Neural-network predictions for possibly hypothetical materials (not first-principles results):

[ML-r2SCAN+rVV10] BaFScSe2 (P4/mmm, tetragonal): mean atomic volume = 23.7 Å^3/atom
[ML-r2SCAN+rVV10] SrBa8Bi6 (R-3): mean atomic volume = 45.5 Å^3/atom
[ML-r2SCAN+D4] Bi2S2Se (Cmcm, orthorhombic): mean atomic volume = 27.8 Å^3/atom
[ML-HSE06] B2LaLi2NaO6 (P21/c, monoclinic): mean atomic volume = 11.0 Å^3/atom
[ML-r2SCAN] Lu2MoO8Sn (Cmmm, orthorhombic): mean atomic volume = 12.8 Å^3/atom
[ML-r2SCAN] BaIr3 (R-3m, rhombohedral): mean atomic volume = 21.8 Å^3/atom
[ML-PBEsol] BaC2Lu (P63/mmc, hexagonal): mean atomic volume = 20.0 Å^3/atom
[ML-r2SCAN+rVV10] Cd4Cl5Tl (C2/m, monoclinic): mean atomic volume = 26.2 Å^3/atom
[ML-r2SCAN] Ag4O12P3Ta (P21/c, monoclinic): mean atomic volume = 13.4 Å^3/atom
[ML-r2SCAN+U] F5KZn2 (P-6, hexagonal): mean atomic volume = 13.3 Å^3/atom
[ML-HSE06] Ca2Na2Nb5O16Rb (P4/mmm, tetragonal): mean atomic volume = 13.7 Å^3/atom
[ML-r2SCAN] CoNbY (Pbcm, orthorhombic): mean atomic volume = 19.4 Å^3/atom
[ML-r2SCAN] Ga2MoTi8 (C2/m, monoclinic): mean atomic volume = 16.6 Å^3/atom
[ML-r2SCAN] CuMgPb3 (I-4m2, tetragonal): mean atomic volume = 25.6 Å^3/atom
[ML-r2SCAN] Al3IrPd2 (P4/mmm, tetragonal): mean atomic volume = 13.9 Å^3/atom
[ML-r2SCAN+rVV10] As2BaLa4RaSb2 (P-62m, hexagonal): mean atomic volume = 33.8 Å^3/atom
[ML-r2SCAN] Sc4OsSb3SBr (P4/nmm): mean atomic volume = 23.4 Å^3/atom
[ML-r2SCAN] Ba2S6SbSn (P-1, triclinic): mean atomic volume = 25.9 Å^3/atom
[ML-HSE06+D3] ScSe3 (Pbcm, orthorhombic): mean atomic volume = 21.3 Å^3/atom
[ML-r2SCAN] magnesium chloride (P42/mnm, tetragonal): mean atomic volume = 22.0 Å^3/atom
[ML-r2SCAN] O4SiSr3 (Cmm2, orthorhombic): mean atomic volume = 17.3 Å^3/atom
[ML-r2SCAN] As4Cu3IrLa2 (P-4m2, tetragonal): mean atomic volume = 18.6 Å^3/atom
[ML-r2SCAN+rVV10] MnMo2Te6 (C2/m): mean atomic volume = 25.9 Å^3/atom
[ML-HSE06] Pb5O8 (C2/m): mean atomic volume = 16.3 Å^3/atom